Properties predicted by machine learning for known or invented materials (not simulated directly)

Within ML-r2SCAN+rVV10 with HSE06 band edges, P63/mmc NiSb(0001) on Cc Cu2SiSe3(010) (remark: this method failed a lab check) is found to have an n-type barrier height of 0.70 eV.
CaWO4 (001) deposited on AlP (110) was studied in ML-r2SCAN+rVV10 (remark: this method failed a lab check), where its work of separation equals 0.79 J/m2.
Within ML-r2SCAN+rVV10, amorphous Ge21In7Se72 (remark: a learned potential made the glass) is found to have a ρ of 4.38 g/cm³.
Within ML-r2SCAN, the (112) surface of C9H6FNO2 (P21/c) is found to have a specific surface energy of 0.12 J/m2.
Within ML-r2SCAN, CuCo2Al2F14 (100) (#4) is found to have a valence band maximum below the vacuum level of 8.92 eV.
Within ML-r2SCAN+rVV10 with HSE06 band edges, a ZrSiS contact to single-layer h-BN (remark: this method failed a lab check) is found to have an n-type barrier height of 3.70 eV.
Within ML-r2SCAN+rVV10, amorphous BSiBaOx (B:Si:Ba = 52:31:17) (remark: a learned potential made the glass) is found to have a formation energy per atom of -2.83 eV atom⁻¹.
Within ML-r2SCAN+rVV10 with HSE06 band edges, LaGaO3 (110)/c-BN (110), coincidence cell 2 is found to have a valence band offset (film relative to the substrate) of -1.59 eV.
Within ML-r2SCAN+U, Ca3Co3O8 (#12) is found to have a mh of 2.35 m₀.
Within ML-r2SCAN, CoGa5MgGd3 (211) (#140) is found to have an energy of adsorption of NH3 (r²SCAN meta-GGA) of -1.04 eV.
Al5Ni2VTi2 (102) (#129) was studied in ML-r2SCAN, where its electron work function equals 4.34 eV.
WTaO (100) (#129) was studied in ML-r2SCAN, where its electron work function equals 4.03 eV.
CoAl(110) on CeO2(111) (fluorite structure) was studied in ML-r2SCAN+rVV10 with HSE06 band edges, where its n-type barrier height equals 0.74 eV.
crystalline Ag3Nb on amorphous HfO2 with 7 O/nm² between them was studied in ML-r2SCAN (remark: a learned potential made the glass; this method failed a lab check), where its gate electrode EWF equals 4.82 eV.
amorphous Mg-Si-Sr-O-N (cation ratio Mg:Si:Sr = 43:35:22, N/(N+O) = 0.2) was studied in ML-r2SCAN (remark: a learned potential made the glass), where its predicted bandgap energy with band tails included equals 3.04 eV.
Within ML-r2SCAN, Mo3P10W2O40 (#8) is found to have a low-frequency dielectric constant of 8.4.
Within ML-r2SCAN+rVV10, YbSi2 (11-20) deposited on Cs2PtC2 (10-10) (remark: this method failed a lab check) is found to have a work of separation of 0.37 J/m2.
Zr5Al2Sb (I4/mmm) was studied in ML-r2SCAN, where its bulk modulus B equals 109 GPa.
Within ML-r2SCAN with HSE06's shift, amorphous Zr63Ta37 oxide (remark: a learned potential made the glass; this method failed a lab check) is found to have a predicted band gap energy by the Tauc method of 4.84 eV.
Within ML-r2SCAN, from the Fermi surface, Rh3Nb16Ti6Ta8 (#42) is found to have a mean free-carrier plasma frequency ωpl of 4.48 eV.
Within ML-HSE06, amorphous Si49La44Ta7 oxynitride with 14% N (remark: a learned potential made the glass) is found to have a predicted bandgap energy with band tails included of 4.65 eV.
Pd5In3 on a Cd2SeTe (110) substrate was studied in ML-r2SCAN, where its specific interface energy γi equals 0.71 J/m2.
Within ML-r2SCAN+rVV10, amorphous La-Zr-Ti-P-O-N (cation ratio La:Zr:Ti:P = 55:23:17:5, N/(N+O) = 0.1) (remark: a learned potential made the glass) is found to have a modulus of elasticity in tension of 93 GPa.
Within ML-r2SCAN, Rh3IrP4Te4 (R3) (remark: without LO-TO splitting) is found to have a maximum zone-center phonon frequency (no LO-TO splitting) of 384 1/cm.